Rough figures, taken from calculations and perturbed at random.

According to approximate r2SCAN with HSE06 band edges, the electron barrier for ZrIr2 on c-BN(110) (remark: this method failed its lab check) equals 2.39 eV.
The table lists the approximate r²SCAN segregation energy at the deepest site for the Ru impurity in Au at T = 750 K as -0.20 eV.
The binding energy (positive if they attract) (Fermi level at the valence band's top) obtained with approximate HSE06 for In substituting for Sn complexed with K substituting for Sn in romarchite (SnO) is about -0.03 eV.
Q: What is the approximate HSE06 binding energy (positive if they attract) (C_Si(0) + H_i(-1) → C_Si–H_i(-1)) for a substitutional C impurity complexed with H in an interstitial position in Si-I? A: about 0.83 eV.
The predicted migration barrier (in all three dimensions) for diffusion of interstitial S in zinc-blende ZnSe (F4̄3m, neutral charge state), using approximate r²SCAN, is about 0.30 eV.
The predicted vacancy formation energy for In migration by the vacancy mechanism in Pt (Fm-3m, fcc, on Pt's site, paired with a vacancy of Pt), using approximate r²SCAN, is about 0.05 eV.
For sample 3 of the junction between amorphous Hf₀.₅₀Si₀.₅₀ and the underlying Si with one P atom in an interstice of the film (site 2, coordination shell of 3 Hf and 5 Si) (remark: the film changed), the approximate HSE06+SOC shift of the electron barrier is -0.1 eV.
The approximate HSE06 prediction for the binding energy (positive if they attract) (between neutral defects) of F substituting for O complexed with the Ge vacancy in alpha-quartz GeO₂ (P3₁21) (remark: F_O–v_Ge can rearrange into a lower defect; v_Ge can rearrange into a lower defect) is 4.2 eV.
Estimated transition level above valence band (+1/0) for Sc substituting for Hf complexed with Si substituting for Hf in HfO₂ (Pca2₁) (remark: the host may rearrange around Sc_Hf–Si_Hf(+1)) (approximate PBE0): about 1.05 eV.
As for a Si antisite on the N site complexed with the N vacancy in beta-Si₃N₄, the transition level above valence band (+2/+1) with approximate PBE0 comes out at 2.52 eV.
For reference, the approximate HSE06 metastable transition level below conduction band (+1/0) for B substituting for Si complexed with the N vacancy in beta-Si₃N₄ (P6₃/m) is about 5.47 eV.
The approximate HSE06 functional places the energy relative to the main interface site (in place of Ga, in the first atomic layer of In0.5Ga0.5P) for Ga- or In-site Mn at the In₀.₅Ga₀.₅P-on-GaAs(001) interface (1.56×10¹⁴ per cm²) at 0.01 eV.
